Machine-learning estimates, not calculations

crystal; case; functional; remark; result
MgO (magnesium oxide); C_O–Ca_Mg complex; ML-predicted HSE; -; E_b ((C_O-Ca_Mg)^{×} formed from C_O^{×} + Ca_Mg^{×}, energy released on pairing) 0.1 eV
zircon-type HfSiO4; diffusion of the Te_O-V_O complex, net charge 0; surrogate r²SCAN; -; migration barrier 4.43 eV
tetragonal SnO; interstitial Mo (Mo_i) diffusion, net charge 0; surrogate r²SCAN; -; migration barrier 1.07 eV
m-HfO2; Mn_Hf–Nb_Hf complex; ML-predicted HSE; -; E_b ((Mn_Hf-Nb_Hf)^{×} formed from Mn_Hf′ + Nb_Hf^{•}, energy released on pairing) 0.4 eV
rutile GeO2; F_O–Zn_Ge complex; ML-predicted HSE; -; E_b (neutral defects, energy released on pairing) 4.01 eV
alpha-quartz SiO2; Ag_Si–Sc_Si complex; ML-HSE; shallow levels aren't counted; (-/2-) charge transition level above the VBM 2.69 eV
cassiterite (SnO2); C_O–K_Sn complex; surrogate HSE; -; E_b ((C_O-K_Sn)^{•••} formed from C_O^{••••} + K_Sn′, energy released on pairing) 6 eV
cubic diamond (C); Zr_C–Li_i complex; surrogate HSE; shallow levels aren't counted; (+/0) charge transition level above the VBM 4.07 eV